These calculated values have been blurred a little, so none is exact

Crystal & Space group & System & Functional & Remark & E$_{bind}$ (Fermi level at the host's own trapped hole's level, energy released on pairing) [eV] \\
\hline
monoclinic HfO$_2$ & P2$_1$/c & $\mathrm{La_{Hf}}$–$\mathrm{Y_{Hf}}$ pair & approximate HSE06 & the host may rearrange around La_Hf–Y_Hf(+1); a lower state of La_Hf–Y_Hf(+1) may be missing; the host may rearrange around La_Hf(+2); the host may rearrange around Y_Hf(+1) & 1.04 \\